Example 2.3. TiMnGe has an ML-estimated highest phonon frequency ω_max of 313 cm⁻¹.